# A fitted model's guesses for materials that may not exist

[ML-r2SCAN+U] Ca3Mg3Zn6Te4O24 (P-1, triclinic): shear modulus μ = 57 GPa
[ML-r²SCAN] crystalline Zr3WN4 on amorphous Al2O3 (remark: a learned potential made the glass): ideal work of separation with unrelaxed surfaces = 1.18 J m⁻²
[ML-r2SCAN+rVV10] a-Ba–La–Si–O–N (20.6 at.% Ba, 16.9 at.% La, 8.2 at.% Si, 38 at.% O and 16.3 at.% N) (remark: a learned potential made the glass): per-atom formation energy = -2.62 eV atom⁻¹
[ML-r2SCAN+rVV10 with HSE06 band edges] Pt(100)/HfSe2 monolayer contact (remark: this method failed a lab check): Schottky barrier Φ_n = 0.49 eV
[ML-r2SCAN+rVV10] a-SiAsTe (atomic ratio Si:As:Te = 36:45:19) (remark: a learned potential made the glass): Young modulus = 37.3 GPa
[ML-r²SCAN] a-Ta–Ga–Zr–O (16.7 at.% Ta, 9 at.% Ga, 6.4 at.% Zr and 67.9 at.% O) (remark: a learned potential made the glass): static k value = 16.7
[ML-r²SCAN] HfZrZn2Al2 (P-3m1, trigonal): shear modulus μ = 87 GPa
[an ML model of the study of adsorption in HSE06 (starting from r2SCAN's structures)] MnCu5Al2(311) (P4/mmm, tetragonal): E_ad of F using HSE06 = -0.99 eV
[ML-r²SCAN] Sr3ZnIn(210) (P21/m, monoclinic): workfunction = 2.79 eV
[ML-HSE] RhFeO(AsO4) (Pnma), (120) surface, from the bulk band edges: ionization potential (IP) = 6.51 eV
[ML-r²SCAN] ZnCdSn3PtO10 (P-1, triclinic): estimated E_g = 1.47 eV
[ML-r²SCAN] ZrO2/Ti3In interface (remark: a learned potential made the glass; this method failed a lab check): effective work function = 3.77 eV
[ML-r2SCAN+rVV10] CaSnF6 (P42/mcm): electron band mass = 0.74 m_e
[ML-r2SCAN+rVV10] BaHgGe2Se6 (Ibam, orthorhombic): estimated E_g = 1.39 eV
[an ML model of the study of a defect (r2SCAN, against HSE06's band edges)] Ge3SiO (P3, trigonal), Li in an interstitial position (remark: further charges may be stable): ΔE_f of the defect at midgap under optimal growth conditions for its formation = 1.00 eV
[ML-r2SCAN+rVV10] I4/m Ga2Te5(100)/I4/mcm Zr2Si(211) interface, coincidence cell 3 (remark: this method failed a lab check): interface separation energy = 1.89 J m⁻²
[ML-r2SCAN+rVV10] a-GeAsSe (atomic ratio Ge:As:Se = 27:21:52) (remark: a learned potential made the glass): density (d) = 4.42 g/cc
[ML-r²SCAN] Hf2SnGa2 (P4/mbm, tetragonal): plasma energy ħω_p = 2.75 eV
[ML-r2SCAN+rVV10 with HSE06 band edges] Ca(111) coating on fluorite-structured BaF2(110): Schottky barrier Φ_n = 1.39 eV
[ML-r2SCAN+rVV10] C12H10O2 (Cmcm, orthorhombic): estimated E_g = 2.74 eV
[ML-r2SCAN+rVV10] Ca5P3(101) (I-4m2, tetragonal): E_surf = 0.81 J m⁻²
[ML-r²SCAN] W5Re2C7(110) (C2, monoclinic): nitrogen adsorption energy calculated with the r²SCAN functional = -1.70 eV
[ML-r2SCAN+rVV10] C13H15ClN2O6 (P21, monoclinic): estimated E_g = 3.12 eV
[an ML model of a dielectric-dependent hybrid+SOC] interface of KTaO3 with PbSnO3 on a (001) LaScO3 substrate (remark: this method failed a lab check): conduction band offset E_c(PbSnO3) − E_c(KTaO3) = -0.07 eV